Estimates, from a fitted model

Each compound, then its ML-estimated energy gap [electron volts]
KYb2AgSe4, 1.23
InSb2S4Cl0.7Br0.3, 1.81
Cr4Cu3As6O24, 2.45
Hg₃InSe₄Cl (#186), 1.86
Cd₀.₈₈Hg₀.₁₂Te, 1.04
SmTlMo2O8, 3.26
SrCdSi₀.₉₅Ge₀.₀₅S₄, 3.58
Cd₆B₆PtO₁₆, 3.19
KLa₀.₉₈Al₀.₀₂GeS₄ (#4), 3.38
MnSn₈.₉₆Mo₀.₀₄O₂₀, 3.55
PIrTe, 0.94
RbBa₂B₃O₇, 5.28
Sb₃.₉₇Bi₀.₀₃Pb₉S₁₅, 1.25
Na0.05K1.95AgAs (C2221), 1.23
RbBaPrTe3, 2.25
Gd₂Ru₂S₇, 0.95